Surrogate-model predictions

We ran ML-predicted HSE06 on interstitially diffusing As [0] in SiC (3C) and found that its migration barrier is 1.79 eV.
When Co_i(+1) in ZrO2 (P21/c) (monoclinic) is calculated with ML-estimated HSE06, the long-range migration barrier is 2.85 eV.